Estimated by a model fitted to DFT

crystal & space group & system & theory & result \\
\hline
zinc-blende GaP & F-43m & Ta_Ga-C_i pair & surrogate HSE06 & binding energy for all-neutral constituents 1.62 eV \\
wurtzite AlN & - & Li-on-Al substitution in the first coordination shell of substitutional Mn on the Al site & ML-predicted HSE06 & neutral binding energy 1.6 eV \\
hafnon, HfSiO4 & - & In on Hf's site next to a vacancy of Si & ML-HSE06 & complex binding energy with E_F at the valence band's top 0.62 eV \\
CuAu-I ordered InGaAs2 & - & substitutional Br on the As sublattice paired with Ge in place of one In atom, an ordered alloy & ML-predicted HSE06 & binding energy, neutral complex from neutral partners -0.24 eV \\
β-Si3N4 & P63/m & single Ti atom replacing Si next to S occupying one N site & surrogate HSE06 & binding energy of the pair in charge state 0 1.27 eV \\
zinc-blende InP & - & Mo on the In site next to a Nb_In substitution & ML-HSE06 & binding energy of the complex formed via Mo_In(0) + Nb_In(0) → Mo_In–Nb_In(0) 0.36 eV \\
B4 ZnO & - & boron atom occupying a zinc site paired with interstitial lithium & estimated HSE06 & binding energy with the Fermi level at the conduction band's bottom -0.22 eV \\
alpha-Al2O3 & R-3c & K_i defect directly beside the As_O substitutional defect & surrogate HSE06 & pair binding energy at total charge -2 0.63 eV \\
cubic GaAs & - & interstitial F beside N replacing an As atom & ML-predicted HSE06 & neutral-state association energy 0.49 eV \\
wurtzite GaN & P63mc & nearest-neighbour configuration of B on the Ga sublattice and Hf on the Ga sublattice & estimated HSE06 & binding energy with pair and constituents neutral 0.16 eV \\
diamond cubic Si & Fd-3m & Ge on Si's site next to interstitial vanadium (V, which isn't a vacancy) & ML-hybrid DFT (HSE06) & pairing energy for Fermi level at the valence band maximum (energy cost of separating the pair) 0.01 eV \\
monoclinic HfO2 & - & Sn_Hf-Te_O complex & ML-estimated HSE06 & binding energy evaluated at the host's own trapped hole's level -0.03 eV \\
monoclinic Ga2O3 & - & S in place of one O atom beside substitutional P on the O sublattice & surrogate HSE06 & binding energy associated with P_O(+1) + S_O(0) → P_O–S_O(+1) 0.81 eV \\
tetragonal SrTiO3 & I4/mcm & substitutional I on the O site immediately neighbouring the Ge_Ti substitutional defect & ML-predicted HSE06 & binding energy of the +4 complex 0.24 eV \\
tetragonal SnO & - & extra, interstitial Fe atom beside a Si_Sn substitution & ML-estimated HSE06 & association energy for Si_Sn(0) + Fe_i(+2) → Si_Sn–Fe_i(+2) 0.53 eV \\
zinc-blende CdTe & - & extra Fe atom between lattice sites and an interstitial Fe atom side by side & ML-predicted HSE06 & E_B (neutral) 0.27 eV \\
HfZrO4 & Pc & nearest-neighbor pair of Zn replacing a Hf atom and Sr on the Hf site, an ordered alloy & estimated HSE06 & binding energy of the complex formed via Sr_Hf(+1) + Zn_Hf(0) → Sr_Hf–Zn_Hf(+1) 1.29 eV \\
quartz-type GeO2 & - & Ti on the Ge sublattice adjacent to an extra Ni atom between lattice sites & estimated HSE06 & binding energy (positive if they attract) (Ti_Ge(0) + Ni_i(0) → Ti_Ge–Ni_i(0)) 0.14 eV \\
crystalline InGaZnO4, with Ga and Zn ordered in rows & - & missing In atom paired with an O interstitial & ML-estimated HSE06 & binding energy with pair and constituents neutral 1.67 eV \\
h-BN & P63/mmc & C_B-Ni_i pair & ML-HSE06 & binding energy (positive if they attract) (C_B(0) + Ni_i(-1) → C_B–Ni_i(-1)) 2.14 eV \\
4H-SiC & - & 1NN complex of the V_Si defect with Sb occupying one Si site & ML-estimated HSE06 & binding energy (attraction positive) for Sb_Si(+1) + v_Si(-1) → Sb_Si–v_Si(0) 0.76 eV \\
zinc-blende SiGe & F-43m & substitutional Pd on the Ge site as a nearest neighbour of P substituting for Si, an ordered alloy & surrogate HSE06 & energy lowering upon pairing, P_Si(+1) + Pd_Ge(-2) → P_Si–Pd_Ge(-1) 1.07 eV \\
bixbyite In2O3 & - & nearest-neighbour pair of a vacancy left by a missing O atom and one Ni atom in an interstitial position & surrogate HSE06 & binding energy (Fermi level at mid-gap) -1.33 eV \\
diamond & - & S in place of one C atom next to an extra, interstitial Li atom & ML-predicted HSE06 & stabilization energy of the pair in S_C(0) + Li_i(0) → S_C–Li_i(0) 2.78 eV \\
monoclinic ZrO$_{2}$ & P2$_{1}$/c & iron interstitial neighboring the vanadium interstitial & surrogate DFT-HSE06 & E$_{bind}$ (($\mathrm{Fe_{i}}$–$\mathrm{vanadium_{i}}$)$^{5+}$ formed from $\mathrm{Fe_{i}}^{2+}$ + $\mathrm{vanadium_{i}}^{3+}$, positive means attraction) -0.74 eV \\
bixbyite Sc2O3 & - & nearest-neighbour configuration of Ag occupying one Sc site and Zr substituting for Sc & estimated HSE06 & binding energy with the Fermi level at mid-gap 0.68 eV \\
rhombohedral perovskite LaAlO3 & - & Br at an O site beside Al substituting for O & ML-estimated HSE06 & E_B (neutral) 2.5 eV \\
bulk 2H-WS2 & - & Li_W-K_i complex & surrogate HSE06 & binding energy (positive if they attract) (between neutral defects) 2.38 eV \\
B1 MgO & - & interstitial Li atom with P substituting for O as its nearest neighbour & estimated HSE06 & binding energy (positive if they attract) (Fermi level at mid-gap) 0.76 eV \\
2H-MoS2 & P63/mmc & extra Cu atom between lattice sites as a nearest neighbour of Ca substituting for Mo & estimated HSE06 & pair binding energy for a Fermi level at the conduction band's bottom 0.83 eV \\
alpha-quartz SiO2 & P3221 & extra Li atom between lattice sites as a nearest neighbour of a single Na interstitial & surrogate HSE06 & pair binding energy (Li_i(+1) + Na_i(+1) → Li_i–Na_i(+2)) -1.1 eV \\
cubic AlAs & - & nearest-neighbour configuration of Zr occupying one Al site and the F_As substitutional defect & ML-HSE06 & binding energy of the complex formed via F_As(0) + Zr_Al(+1) → F_As–Zr_Al(+1) 1.02 eV \\